Estimates for ideal, clean interfaces

V₂AlC (0001) grown on WN (0001) by surrogate r²SCAN+rVV10 => work per unit area to separate the interface into two free surfaces 7.36 J/m^2
Ti₂N (210) grown on Co₂Al₉ (101) by surrogate r²SCAN+rVV10 => work per unit area to separate the interface into two free surfaces 3.82 J/m^2
P6/mmm NbB2(0001) on P4/mmm MnIr(112) by surrogate r²SCAN+rVV10 => work per unit area to separate the interface into two free surfaces 4.77 J/m^2
CdF₂ (110) grown on SrBiO₃ (010) by surrogate r²SCAN+rVV10 => work per unit area to separate the interface into two free surfaces 1.15 J/m^2
Cmcm NiB(111) on Pnma TcP3(100) by surrogate r²SCAN+rVV10 (remark: this method failed a lab check: work of separation) => work per unit area to separate the interface into two free surfaces 2.22 J/m^2
Cu (110) grown on PrCd (100) by surrogate r²SCAN+rVV10 => work per unit area to separate the interface into two free surfaces 2.65 J/m^2
CoAl (100) grown on BaCu₂Se₂ (100) by surrogate r²SCAN+rVV10 (remark: this method failed a lab check: work of separation) => work per unit area to separate the interface into two free surfaces 3.37 J/m^2
Ti₂AlN (0001) grown on Ta₆S (100) by surrogate r²SCAN+rVV10 => work per unit area to separate the interface into two free surfaces 4.09 J/m^2
KMgF₃ (100) grown on PrScO₃ (001) by surrogate r²SCAN+rVV10 => work per unit area to separate the interface into two free surfaces 1.15 J/m^2
Ta (100) grown on Y₂Ge₂O₇ (001) by surrogate r²SCAN+rVV10 (remark: this method failed a lab check: work of separation) => work per unit area to separate the interface into two free surfaces 2.96 J/m^2
Ti(0001) on Mo2C(101) (ζ-Fe2N structure) by surrogate r²SCAN+rVV10 (remark: this method has passed no lab check, and failed one on pairs that react) => reversible work per unit area to separate the interface into two free surfaces 5.15 J/m^2
Pd₂Si (0001) grown on MoSi₂ (101) by surrogate r²SCAN+rVV10 => work per unit area to separate the interface into two free surfaces 3.22 J/m^2
BaNb₇O₉ (001) grown on FeSi (110) by surrogate r²SCAN+rVV10 (remark: this method failed a lab check: work of separation) => work per unit area to separate the interface into two free surfaces 1.6 J/m^2
I41md TaP(001) on Pnma NiGe(001) by surrogate r²SCAN+rVV10 => work per unit area to separate the interface into two free surfaces 4.11 J/m^2
BaAgSb (101̄0) grown on OsSi (110) by surrogate r²SCAN+rVV10 => work per unit area to separate the interface into two free surfaces 1.53 J/m^2
BaTe₂ (112) grown on tetragonal BaTiO₃ (110) by surrogate r²SCAN+rVV10 => work per unit area to separate the interface into two free surfaces 0.96 J/m^2
FePt (100) grown on Bi₄Ge₃O₁₂ (110) by surrogate r²SCAN+rVV10 (remark: this method failed a lab check: work of separation) => work per unit area to separate the interface into two free surfaces 1.59 J/m^2
NiSi₂ (111) grown on TaN (101̄0) (P6̄2m) by surrogate r²SCAN+rVV10 => work per unit area to separate the interface into two free surfaces 2.99 J/m^2
PdHg (111) grown on WTe₂ (001) by surrogate r²SCAN+rVV10 => work per unit area to separate the interface into two free surfaces 0.98 J/m^2
YRh₂ (100) grown on TbAs (100) by surrogate r²SCAN+rVV10 => work per unit area to separate the interface into two free surfaces 2.32 J/m^2
Cu₃Au (111)/Ti-terminated Ti₂AlN (0001) by surrogate r²SCAN+rVV10 (remark: this method has passed no lab check, and failed one on pairs that react) => reversible work per unit area to separate the interface into two free surfaces 4.27 J/m^2
Mo₂N (001) grown on CaCl₂ (010) by surrogate r²SCAN+rVV10 (remark: this method failed a lab check: work of separation) => work per unit area to separate the interface into two free surfaces 0.63 J/m^2
Fd-3m Bi2Ru2O7(110) on Pm-3n W(110) by surrogate r²SCAN+rVV10 => work per unit area to separate the interface into two free surfaces 5 J/m^2
ThGe (100) grown on ZnSb₂O₆ (100) by surrogate r²SCAN+rVV10 (remark: this method failed a lab check: work of separation) => work per unit area to separate the interface into two free surfaces 2.86 J/m^2